Machine-learning estimates, not calculations

{"compound": "monoclinic HfO2", "system": "nearest-neighbour configuration of a single Mg atom replacing Hf and the Ni_Hf substitutional defect", "method": "ML-HSE06", "remark": "shallow levels aren't counted", "ε(0/-1) above the valence band maximum [eV]": 1.43}